Surrogate-model predictions

Cmcm HfGe2(010) on Pm-3n W(110)
functional: ML-predicted r2SCAN+rVV10
ideal work of separation: 4.29 J m⁻²

rhombohedral Bi(01-12) deposited on orthorhombic NbB(111)
functional: ML-predicted r2SCAN+rVV10
ideal work of separation: 1.93 J m⁻²

Ruddlesden-Popper Ba2ZrS4(001) deposited on cubic MgS(100)
functional: ML-predicted r2SCAN+rVV10
ideal work of separation: 0.48 J m⁻²

C40 NbGe2(10-11) deposited on orthorhombic ZrTe5(010)
functional: ML-predicted r2SCAN+rVV10
ideal work of separation: 0.9 J m⁻²

orthorhombic Pt2Ge3(100) deposited on orthorhombic KAuO2(001)
functional: ML-predicted r2SCAN+rVV10
remark: this method failed a lab check: work of separation
ideal work of separation: 0.41 J m⁻²

Mo(110)/BeAl2O4(100)
functional: ML-predicted r2SCAN+rVV10
remark: this method failed a lab check: a work of adhesion's change between two substrates
ideal work of separation: 1.91 J m⁻²

tetragonal Mo3B2(201) deposited on monoclinic TiS3(001)
functional: ML-predicted r2SCAN+rVV10
remark: this method failed a lab check: work of separation
ideal work of separation: 1.94 J m⁻²

delafossite PtCoO2(0001) deposited on tetragonal Ca3BN3(110)
functional: ML-predicted r2SCAN+rVV10
remark: this method failed a lab check: work of separation
ideal work of separation: 3.06 J m⁻²

hexagonal Ta2AlC(0001) deposited on hexagonal NiSb(0001)
functional: ML-predicted r2SCAN+rVV10
ideal work of separation: 4.46 J m⁻²

orthorhombic LaScO3(001) deposited on perovskite LaRhO3(001)
functional: ML-predicted r2SCAN+rVV10
ideal work of separation: 3.34 J m⁻²

rhombohedral RbNdSe2(10-14) deposited on cubic Li2Te(110)
functional: ML-predicted r2SCAN+rVV10
ideal work of separation: 0.46 J m⁻²

Fm-3m PbS(110) on I4/mmm Tb2O2Te(103)
functional: ML-predicted r2SCAN+rVV10
ideal work of separation: 0.59 J m⁻²